Neural-network predictions (not calculations).

ML-r2SCAN+rVV10 run on BL CaCl2(H2O)2 (remark: this method failed a lab check) finished: ideal work of separation = 0.410 J/m²
ML-r²SCAN run on amorphous Si-La-Ta-Y-O (cation ratio Si:La:Ta:Y = 64:15:11:10) (remark: a learned potential made the glass) finished: formation energy per atom (ΔE_f) = -3.13 eV/atom
ML-HSE06 run on La3GeC3 (R-3), (01-12) surface, from the bulk band edges finished: ionization potential = 2.92 eV
ML-r²SCAN run on Li in the Ag matrix (T = 750 K) finished: grain boundary segregation free energy = -0.09 eV